A fitted model's guesses for known or invented materials (not simulated directly).

With ML-r2SCAN, we obtain for Cs2ZrSe3O12 (space group R-3m, #166) a mean lattice thermal conductivity with one isotope of each element at 300 K by the Boltzmann equation in r2SCAN of 1.49 W/(m K).
Calculations on Y12InSn3Ge2As6 (space group Amm2) with ML-r2SCAN yield an estimated band gap of 0.00 eV.
With ML-r²SCAN+rVV10, we obtain for the (010) surface of Cs2ZrTe3 (space group Cmcm) (from the bulk band edges) an ionization potential of 3.48 eV.
With ML-r²SCAN on a learned potential's paths, we obtain for Ta vacancy hopping in TaReO6 (space group P2_1/m, #11) (ion charge: 1, path: the easiest) a migration barrier of 2.68 eV.
With ML-r2SCAN, we obtain for crystalline Nb3ScC4 deposited on a-ZrO2, with 2 interfacial O atoms per nm² (remark: a learned potential made the glass; this method failed a lab check) an effective work function of 3.63 eV.
With ML-r²SCAN with HSE06 band edges, we obtain for vanadium substituting for Bi in SrCaBiSbO6 (space group P222, #16) (remark: further charges may be stable) a transition level above valence band (0/-1) of 2.72 eV.
With ML-r2SCAN, we obtain for a (100)-oriented surface of Ca2MoO5 (space group C2, #5) a surface energy of 0.64 J/m².
Calculations on NiSi on AlGaAs2(110) with ML-r2SCAN yield an interface energy of 1.32 J/m².